Values estimated by a neural network (not calculations)

Task: estimate the ML-HSE06 with spin–orbit coupling result for the In₀.₂₅Al₀.₀₆₂₅Ga₀.₆₈₇₅Sb/In₀.₁₈₇₅Al₀.₈₁₂₅As₀.₁₈₇₅Sb₀.₈₁₂₅ heterojunction on InP(001) (remark: this method failed a lab check).
Answer: Ev(first layer) - Ev(second layer) 0.52 eV

Q: What does ML-HSE06 with spin–orbit coupling give for the In₀.₈₁₂₅Al₀.₁₂₅Ga₀.₀₆₂₅As/InₓGa₁₋ₓSb (x = 0.25) heterojunction on In₀.₇₅Al₀.₂₅As(001) (remark: this method failed a lab check)?
A: The Ev(first layer) - Ev(second layer) is -0.88 eV.

Task: estimate the ML-HSE06 with spin–orbit coupling result for the Si₁₋ₓGeₓ (x = 0.5625)/Si₁₋ₓGeₓ (x = 0.4375) heterojunction on Ge₀.₉Sn₀.₁(001) (remark: this method failed a lab check).
Answer: Ev(first layer) - Ev(second layer) 0.05 eV

Q: What does ML-HSE06 with spin–orbit coupling give for the AlₓGa₁₋ₓAs (x = 0.125)/GaAs₁₋ₓPₓ (x = 0.0625) heterojunction on GaAs(001) (remark: this method failed a lab check)?
A: The Ev(first layer) - Ev(second layer) is -0.05 eV.

Q: What does ML-HSE06 with spin–orbit coupling give for the InₓAl₁₋ₓAs (x = 0.75)/InₓAl₁₋ₓAs (x = 0.8125) heterojunction on AlSb(001) (remark: this method failed a lab check)?
A: The Ev(first layer) - Ev(second layer) is -0.01 eV.

Task: estimate the ML-HSE06 with spin–orbit coupling result for Al0.9375Ga0.0625As/Si0.21875Ge0.78125 on Si0.75Ge0.25(001) (remark: this method failed a lab check).
Answer: Ev(first layer) - Ev(second layer) -0.95 eV

Q: What does ML-HSE06 with spin–orbit coupling give for the AlₓGa₁₋ₓN (x = 0.5)/InₓAl₁₋ₓN (x = 0.25) heterojunction on Mg₀.₂₅Zn₀.₇₅O(0001) (remark: this method failed a lab check)?
A: The Ev(first layer) - Ev(second layer) is -0.03 eV.

Task: estimate the ML-HSE06 with spin–orbit coupling result for the In₀.₆₂₅Ga₀.₃₇₅As₀.₆₈₇₅P₀.₃₁₂₅/In₀.₃₁₂₅Al₀.₆₈₇₅As₀.₉₃₇₅P₀.₀₆₂₅ heterojunction on In₀.₆₂₅Al₀.₃₇₅As(001) (remark: this method failed a lab check).
Answer: Ev(first layer) - Ev(second layer) 0.19 eV

Task: estimate the ML-HSE06 with spin–orbit coupling result for the InₓAl₁₋ₓAs (x = 0.5)/AlₓGa₁₋ₓSb (x = 0.125) heterojunction on InAs₀.₈₇₅P₀.₁₂₅(001) (remark: this method failed a lab check).
Answer: Ev(first layer) - Ev(second layer) -0.75 eV

Q: What does ML-HSE06 with spin–orbit coupling give for the InₓAl₁₋ₓN (x = 0.3125)/InₓAl₁₋ₓN (x = 0.125) heterojunction on ZnO(0001) (remark: this method failed a lab check)?
A: The Ev(first layer) - Ev(second layer) is 0.29 eV.

Q: What does ML-HSE06 with spin–orbit coupling give for the InₓGa₁₋ₓAs (x = 0.25)/AlₓGa₁₋ₓAs (x = 0.25) heterojunction on GaAs(001) (remark: this method failed a lab check)?
A: The Ev(first layer) - Ev(second layer) is 0.25 eV.

Task: estimate the ML-HSE06 with spin–orbit coupling result for the Hg₀.₅₆₂₅Mg₀.₄₃₇₅S₀.₆₂₅Se₀.₃₇₅/Al₀.₆₈₇₅Ga₀.₃₁₂₅As₀.₂₅Sb₀.₇₅ heterojunction on In₀.₁₂₅Al₀.₈₇₅Sb(001) (remark: this method failed a lab check).
Answer: Ev(first layer) - Ev(second layer) -1.08 eV

Q: What does ML-HSE06 with spin–orbit coupling give for the In₀.₁₂₅Ga₀.₈₇₅As₀.₆₂₅Sb₀.₃₇₅/Si₁₋ₓGeₓ (x = 0.34375) heterojunction on In₀.₈₇₅Ga₀.₁₂₅As(110) (remark: this method failed a lab check)?
A: The Ev(first layer) - Ev(second layer) is 0.01 eV.

Task: estimate the ML-HSE06 with spin–orbit coupling result for Al0.125Ga0.875N/In0.1875Al0.25Ga0.5625N on AlN(0001) (remark: this method failed a lab check).
Answer: Ev(first layer) - Ev(second layer) -0.19 eV

Q: What does ML-HSE06 with spin–orbit coupling give for the HgₓMg₁₋ₓSe (x = 0.0625)/ZnTe heterojunction on GaSb(001) (remark: this method failed a lab check)?
A: The Ev(first layer) - Ev(second layer) is -1.46 eV.

Q: What does ML-HSE06 with spin–orbit coupling give for In0.5Ga0.5P/Al0.9375Ga0.0625As on GaAs0.5625P0.4375(001) (remark: this method failed a lab check)?
A: The Ev(first layer) - Ev(second layer) is 0.03 eV.

Task: estimate the ML-HSE06 with spin–orbit coupling result for the In₀.₈₇₅Ga₀.₁₂₅As₀.₈₁₂₅P₀.₁₈₇₅/Al₀.₆₂₅Ga₀.₃₇₅As₀.₁₈₇₅Sb₀.₈₁₂₅ heterojunction on InP(001) (remark: this method failed a lab check).
Answer: Ev(first layer) - Ev(second layer) -0.45 eV

Q: What does ML-HSE06 with spin–orbit coupling give for the InₓGa₁₋ₓP (x = 0.1875)/InₓAl₁₋ₓAs (x = 0.0625) heterojunction on GaAs(001) (remark: this method failed a lab check)?
A: The Ev(first layer) - Ev(second layer) is 0.13 eV.

Task: estimate the ML-HSE06 with spin–orbit coupling result for Si0.625Ge0.375/Si0.125Ge0.875 on Si0.6875Ge0.3125(001) (remark: this method failed a lab check).
Answer: Ev(first layer) - Ev(second layer) -0.53 eV

Task: estimate the ML-HSE06 with spin–orbit coupling result for the InₓGa₁₋ₓAs (x = 0.9375)/In₀.₄₃₇₅Ga₀.₅₆₂₅As₀.₃₁₂₅Sb₀.₆₈₇₅ heterojunction on Cd₀.₈₇₅Mg₀.₁₂₅Se(110) (remark: this method failed a lab check).
Answer: Ev(first layer) - Ev(second layer) -0.55 eV

Q: What does ML-HSE06 with spin–orbit coupling give for the HgₓCd₁₋ₓTe (x = 0.6875)/Zn₀.₁₈₇₅Mg₀.₈₁₂₅Se₀.₂₅Te₀.₇₅ heterojunction on CdTe(001) (remark: this method failed a lab check)?
A: The Ev(first layer) - Ev(second layer) is 0.81 eV.

Q: What does ML-HSE06 with spin–orbit coupling give for the Si₁₋ₓGeₓ (x = 0.3125)/Si₁₋ₓSnₓ (x = 0.125) heterojunction on Si₀.₇₅Ge₀.₂₅(001) (remark: this method failed a lab check)?
A: The Ev(first layer) - Ev(second layer) is -0.17 eV.

Task: estimate the ML-HSE06 with spin–orbit coupling result for the In₀.₁₂₅Al₀.₈₁₂₅Ga₀.₀₆₂₅As/Zn₀.₃₇₅Mg₀.₆₂₅Se₀.₈₇₅Te₀.₁₂₅ heterojunction on In₀.₃₇₅Al₀.₆₂₅As(001) (remark: this method failed a lab check).
Answer: Ev(first layer) - Ev(second layer) 0.84 eV

Task: estimate the ML-HSE06 with spin–orbit coupling result for the Si₁₋ₓGeₓ (x = 0.90625)/Si₁₋ₓGeₓ (x = 0.75) heterojunction on GaAs(001) (remark: this method failed a lab check).
Answer: Ev(first layer) - Ev(second layer) 0.12 eV